None of the values below was calculated or measured; each is a machine-learned estimate of what the named method would yield. Some random noise has been added.

As for a film of Sb(0001) on CaF2(111) (fluorite structure) with Cr at 1.86 monolayer coverage at the interface (remark: this method failed a lab check: a work of adhesion's change between two substrates), the relaxed adhesion energy (work per area to split the interface, minimized over which surface keeps the impurity) with ML-estimated r2SCAN+rVV10 comes out at 0.5 J/m².
The ML-estimated r2SCAN+rVV10 prediction for the impurity-modified work of separation of an overlayer of Ir(111) on PtCoO2(01-12) (delafossite structure) with F at 1/4 monolayer coverage at the buried interface (remark: this method has passed no lab check, and failed one on pairs that react) is 1.34 J/m2.
Estimated separation energy per unit area (after relaxation, impurity kept on the side that minimizes the energy) for the Ru(0001)/ε-TaN-type TaN(11-20) interface after the addition of C at 0.29 monolayer coverage (remark: this method has passed no lab check, and failed one on pairs that react) (ML-estimated r2SCAN+rVV10): 2.23 J/m².
Within the ML-estimated r2SCAN+rVV10 approximation, the relaxed film-substrate work of separation for the Nb(110)/TiAl-ended Ti3AlC(111) (antiperovskite structure) stack with 3.3e14 B atoms per square centimetre between the layers (remark: this method has passed no lab check, and failed one on pairs that react) takes the value 5.16 J/m².
The ML-estimated r2SCAN number for the relaxed work of separation (cost per unit area of detaching the film, with the impurity on the more favourable face) of an interface holding H at 0.75 monolayer coverage between Sn(100) and rhombohedral trifluoride-type AlF3(11-20) (remark: not checked against measurements) is 0.1 J/m2.
When Al(001) bonded to B-ended AlB2(0001) (aluminium diboride structure) with 0.45 ML of F in between (remark: not checked against measurements) is treated with ML-estimated r2SCAN, the interfacial work of separation (both surfaces relaxed, impurity retained by the one that binds it more strongly) is 1.6 J/m2.
We consider NiAl(110)/Si-ended Ti3SiC2(0001) (312 MAX structure) with S impurities at 7.8e14 cm⁻² between film and substrate (remark: this method has passed no lab check, and failed one on pairs that react), for which the ML-estimated r2SCAN+rVV10 interfacial work of separation (both surfaces relaxed, impurity retained by the one that binds it more strongly) is 0.40 J/m2.
Going by ML-estimated r2SCAN, the relaxed separation work (lower of the values for leaving the impurity on the film or on the substrate) for the interface between Rh(111) and rutile-type IrO2(101) containing 11.2 atoms of C per square nanometre (remark: not checked against measurements) should be 2.7 J/m².
ML-estimated r2SCAN+rVV10 | the Sc(0001)/Si2N2O(110) (sinoite structure) interface after the addition of Cr at 1/3 monolayer coverage (remark: this method failed its lab check) | relaxed work of separation (cost per unit area of detaching the film, with the impurity on the more favourable face) | about 2.5 J/m²
The ML-estimated r2SCAN functional places the relaxed work of separation (cost per unit area of detaching the film, with the impurity on the more favourable face) for Nb(110) in contact with rock salt-type TiN(001) across an interface containing 3.4e14 H atoms per square centimetre (remark: not checked against measurements) at about 1.70 J/m2.
Here the interfacial work of separation (both surfaces relaxed, impurity retained by the one that binds it more strongly) for a layer of Ag(111) on a substrate of N-ended ε-Fe2N-type Ta2N(-12-11) with 0.93 ML of N sandwiched between them (remark: not checked against measurements) is given by ML-estimated r2SCAN as 0.68 J/m².
The table lists the ML-estimated r2SCAN work of separation for an interface holding 10.8 atoms/nm² of Cl between Pb(001) and TaSi2(10-11) (C40 structure) (remark: not checked against measurements) as about 0.2 J/m².
